Machine-learning estimates, not calculations

| Compound | Symmetry | System | Functional | Remark | Result |
|---|---|---|---|---|---|
| HfO2 | Pca21, #29 | Si_Hf-Fe_i pair | estimated HSE06 | - | binding energy Eb for Si_Hf^2- + Fe_i^2- → (Si_Hf-Fe_i)^4- (positive means attraction) 0.74 eV |
| α-Al2O3 | R-3c, #167 | Cl_O-O_i pair | surrogate HSE06 | - | binding energy Eb for neutral pair from neutral constituents (positive means attraction) 4.41 eV |
| HfZrO4 | Pc, #7 | C_O-F_i pair, an ordered alloy | ML-estimated HSE06 | - | binding energy Eb for C_O^+ + F_i^- → (C_O-F_i)^0 (positive means attraction) 1.46 eV |
| wurtzite GaN | - | Ga-site Si next to a vanadium interstitial | surrogate HSE06 | - | binding energy Eb for Si_Ga^+ + vanadium_i^3+ → (Si_Ga-vanadium_i)^4+ (positive means attraction) -1.39 eV |
| 4H-SiC | - | Br_Si-Cl_C pair | surrogate HSE06 | shallow levels aren't counted | trap level Et − Ev (4+/3+) 0.27 eV |